Machine-learning estimates for known or invented materials

B2BaSe6 in #64, F_Se defect by ML-HSE06 (remark: further charges may be stable) → (0/+) defect level above the top of the valence band 0.86 eV
CuO3ScZn in #160, Va_O defect by ML-r2SCAN with HSE06 band edges (remark: further charges may be stable) → (0/+) defect level above the top of the valence band 1.00 eV